| crystal | space group | theory | shear modulus [GPa] |
|---|---|---|---|
| NaTh₂As₃O₁₂ | Cc | ML-DFT (PBEsol) | 36.7 |
| Zr₃SrCS₅ | P2₁/c | ML-r2SCAN meta-GGA | 34.9 |